# ML estimates for real and hypothetical materials

When MgRhPt₂ in Imm2 is calculated with ML-DFT-r2SCAN, the shear modulus is 91 GPa.

When a Ti₃C₂Cl₂ contact to 1L MoTe₂ is calculated with ML-r²SCAN+rVV10 with HSE06 band edges (remark: this method failed a lab check), the electron barrier is 0.88 eV.